Machine-learning estimates, not calculations

crystal, method, remark, work of separation [J/m²]
P63/mmc Sm(0001) on R-3m LaCuO2(01-12), ML-predicted r2SCAN+rVV10, this method failed a lab check: work of separation, 1.65
P6/mmm NbB₂(101̄1)/Fm3̄m Co(111) stack, ML-predicted r2SCAN+rVV10, -, 4.3
Imma BaAg₂(011)/Pm3̄m HoHg(111) stack, ML-predicted r2SCAN+rVV10, -, 1.49
Cmcm YGe₃(010)/R3̄m Sr₂NI(0001) stack, ML-predicted r2SCAN+rVV10, this method failed a lab check: work of separation, 0.55
Ibam Ba2ZnSb2(010) on Fm-3m KCl(100), ML-predicted r2SCAN+rVV10, -, 0.28
I4₁/amd Sn(100)/Pm3̄m YPd₃(110) stack, ML-predicted r2SCAN+rVV10, -, 2.79
Fd3̄m Si(111)/Pmn2₁ Ag₃PS₄(010) stack, ML-predicted r2SCAN+rVV10, -, 1.62
C2/m NbTe₂(201̄)/Fm3̄m LiBr(100) stack, ML-predicted r2SCAN+rVV10, this method failed a lab check: work of separation, 0.23
Cmc21 Ge2ON2(110) on P21/m TiS3(001), ML-predicted r2SCAN+rVV10, -, 0.36
I4/mcm Hf₂Si(001)/Im3̄m Na(100) stack, ML-predicted r2SCAN+rVV10, -, 1.19
Pnma ThSe2(001) on Pnma MgB4(100), ML-predicted r2SCAN+rVV10, -, 1.45
Pm3̄m ScAl₃(110)/I4̄2d ZnSnP₂(110) stack, ML-predicted r2SCAN+rVV10, this method failed a lab check: work of separation, 1.95
Fd-3m ZnCr2O4(100) on Ima2 Ba2In2O5(100), ML-predicted r2SCAN+rVV10, -, 3.49
I4/mcm Cr₅B₃(101)/Fm3̄m K₂Te(110) stack, ML-predicted r2SCAN+rVV10, this method failed a lab check: work of separation, 1.22
Pa3̄ CuS₂(110)/Pnma SrZrO₃(001) stack, ML-predicted r2SCAN+rVV10, this method failed a lab check: work of separation, 1.27
R3̄m Bi₂Te₂Se(0001)/Cmcm NaAlF₄(010) stack, ML-predicted r2SCAN+rVV10, -, 0.2
P4₂/mnm TaO₂(110)/C2/m TaAs₂(101̄) stack, ML-predicted r2SCAN+rVV10, -, 1.13
Fm3̄m Ni(100)/Pa3̄ FeS₂(100) stack, ML-predicted r2SCAN+rVV10, this method failed a lab check: work of separation, 2.77
I4₁/amd YSi₂(103)/Pnma Sr₂Ge(010) stack, ML-predicted r2SCAN+rVV10, this method failed a lab check: work of separation, 1.34
Fm3̄m HfC(100)/P2₁/c Pt₅Se₄(001) stack, ML-predicted r2SCAN+rVV10, -, 1.36
V(110)/NbSi₂(0001) (C40 structure) interface, ML-predicted r2SCAN+rVV10, "this method has passed no lab check, and failed one on pairs that react", 5.23
P4₂/n Nb₃Si(100)/Im3̄m W(100) stack, ML-predicted r2SCAN+rVV10, -, 5.54
P2₁ HfZrO₄(001) [ferroelectric hafnia (100)]/R3̄c Ba₃W₂O₉(011̄2) stack, ML-predicted r2SCAN+rVV10, -, 0.82
Fm-3m NiSi2(111) on Fm-3m Ag(100), ML-predicted r2SCAN+rVV10, -, 2.02
Cmcm Pd3Te2(010) on Fm-3m Rh(100), ML-predicted r2SCAN+rVV10, -, 3.23
C2/m Pt₃Si(101̄)/R3̄ CaSnO₃(101̄4) stack, ML-predicted r2SCAN+rVV10, this method failed a lab check: work of separation, 1.79
P6/mmm YCo₅(0001)/Pnma Co₂Si(101) stack, ML-predicted r2SCAN+rVV10, -, 4.45
Pm3̄n Nb₃Te(111)/Fm3̄m NiSi₂(111) stack, ML-predicted r2SCAN+rVV10, -, 3.37
Fd-3m PrPt2(110) on I4/m CsAgO(110), ML-predicted r2SCAN+rVV10, this method failed a lab check: work of separation, 1.23
I4/mmm TiGa₃(001)/I4/mcm Ta₂B(101) stack, ML-predicted r2SCAN+rVV10, -, 4.02
Pnnm CaBr2(010) on Cmce Ba2PdF6(100), ML-predicted r2SCAN+rVV10, -, 0.82
Pm3̄m TiRe(110)/Fm3̄m Al(111) stack, ML-predicted r2SCAN+rVV10, -, 4.41